At the ML-DFT (r2SCAN) level, V₂Pd₃Pt₄ [C2/m] shows a resistivity at 300 K of 48 μΩ cm. At the ML-DFT (r2SCAN) level, HoRhGe [Pnma] shows a resistivity at 300 K of 49 μΩ cm. According to ML-PBEsol with spin–orbit coupling, MnFeSn4 [I422] has a resistivity at 300 K of 72 μΩ cm. According to ML-PBEsol with spin–orbit coupling, AlCo₃ [Pm3̄m] has a resistivity at 300 K of 13 μΩ cm. According to ML-DFT (r2SCAN), HfCuSiAs [P4/nmm] has a resistivity at 300 K of 16 μΩ cm. At the ML-DFT (r2SCAN) level, Ca3Y10Mn2Au5 [P-3m1] shows a resistivity at 300 K of 125 μΩ cm. According to ML-DFT (r2SCAN), YRuAl [Cmmm] has a resistivity at 300 K of 43 μΩ cm. At the ML-DFT (r2SCAN) level, Hf₂CoRh [R3m] shows a resistivity at 300 K of 30 μΩ cm.